Neural-network predictions for possibly hypothetical materials

Calculations on Ge(110) contacted by Ta3Sb with ML-r²SCAN yield an interfacial energy γ of 0.88 J/m2. Calculations on the (110) surface of Mg4Hg3Sn [P4/mmm] with ML-r²SCAN yield a workfunction of 3.93 eV. With ML-r²SCAN, we obtain for a ReSi electrode on a-Al2O3 (remark: a learned potential made the glass; this method failed a lab check) an effective metal work function of 4.12 eV. Calculations on the (110) surface of PbGeSe2 [Pmc21] with ML-r2SCAN+rVV10 yield an ionization potential (IP) of 4.91 eV. Calculations on substitutional magnesium on the gallium site in AuGaS2 [Cc] with ML-r2SCAN with HSE06 band edges (remark: further charges may be stable) yield an ε(0/-) − Ev of 0.09 eV. Calculations on Ga4Sb3As [C2] with ML-r2SCAN and r2SCAN+rVV10 yield an electronic contribution to the dielectric constant of 14.6. Calculations on a-S0.61Ge0.2Se0.15Ga0.04 with ML-r2SCAN+D3 (remark: a learned potential made the glass) yield a ΔE_form of -0.18 eV atom⁻¹. With ML-r²SCAN, we obtain for amorphous tin indium gallium oxide (In/(Sn+In+Ga) = 0.27, Ga/(Sn+In+Ga) = 0.22) (remark: a learned potential made the glass) a DC dielectric constant of 14.5.